Surrogate-model predictions (not simulated directly):

formula & symmetry & functional & result \\
\hline
AuLaPdZn$_2$ & P3m1 & ML-r2SCAN & B$_0$ 91 GPa \\
As$_2$GeSb$_3$Sc$_5$ & P4/nmm & ML-r2SCAN & electrical resistivity at 300 K 24.9 uOhm cm \\